{"formula": "Ba2ZrSe4", "sg": "P4_2/ncm, No. 138", "case": "barium-on-selenium antisite defect (BaSe), at the allowed chemical potentials that minimize its formation energy", "xc": "ML-r2SCAN+rVV10 with HSE06 band edges", "remark": "further charges may be stable", "formation energy ΔEf with the Fermi level at the center of the bandgap [eV]": 1.0}
{"formula": "AlSiP", "sg": "P3m1, No. 156", "case": "substitutional carbon impurity at the phosphorus site (CP), at the allowed chemical potentials that minimize its formation energy", "xc": "ML-r2SCAN with HSE06 band edges", "remark": "further charges may be stable", "formation energy ΔEf with the Fermi level at the center of the bandgap [eV]": 1.1}
{"formula": "Rb2Cu2HfTe4", "sg": "P42/mcm", "case": "interstitial H", "xc": "an ML model of the study of a defect (r2SCAN, against HSE06's band edges, with one trapped carrier's self-interaction removed)", "remark": "further charges may be stable", "defect formation energy for a midgap Fermi level, minimized over the allowed atomic chemical potentials [eV]": 1.8}
{"formula": "Ga2O3", "sg": "C2/m", "case": "Ga vacancy, in the growth that favours it most", "xc": "ML-r2SCAN with HSE06 band edges", "remark": "further charges may be stable", "formation energy ΔEf with the Fermi level at the center of the bandgap [eV]": 5.3}